{"compound": "Ir4Sc3Ge4", "space_group": "Immm", "method": "ML-r²SCAN", "minimum plasma energy ħω_p [eV]": 2.21}
{"compound": "Ag2LaYS4", "space_group": "P2/m", "method": "ML-r2SCAN shifted to the HSE06 gap", "static electronic birefringence": 0.097}